Estimated by a model fitted to DFT

Task: estimate the ML-r²SCAN+rVV10 result for cubic LuMg(110) covered by cubic Fe4N(100).
Answer: ideal work of separation 2.76 J m-2

Task: estimate the ML-r²SCAN+rVV10 result for monoclinic Ni3Sn4(20-1) covered by tetragonal CuAu(110).
Answer: ideal work of separation 2.23 J m-2

Q: What does ML-r²SCAN+rVV10 give for cubic GaN(110) covered by tetragonal Ni3P(101) (remark: this method failed a lab check: work of separation)?
A: The ideal work of separation is 1.94 J m-2.

Task: estimate the ML-r²SCAN+rVV10 result for cubic AlAs(110) covered by hexagonal WC(10-11) (remark: this method failed a lab check: work of separation).
Answer: ideal work of separation 2.33 J m-2